These calculated values have been blurred a little, so none is exact

approximate DFT-r2SCAN gives zinc interstitial migration in Al₂O₃ (R-3c) (corundum, +2 charge state) a ΔE_m for 3D migration of 2.72 eV.
approximate DFT-HSE06 predicts that the F_O–Hᵢ complex in α-quartz SiO₂ has a pair binding energy (positive means attraction) for F_O (q = +1) + Hᵢ (q = -1) -> (F_O-Hᵢ) (q = 0) of 3.32 eV.